Predictions of a model fitted to DFT for real and hypothetical materials (not simulated directly).

ML-r2SCAN predicts that Mg3Ti on amorphous HfSiO4 (remark: a learned potential made the glass) has an unrelaxed W_sep of 1.44 J/m². ML-r2SCAN gives Ru₃Mg/a-SiO₂ (remark: a learned potential made the glass) an unrelaxed W_sep of 1.44 J/m².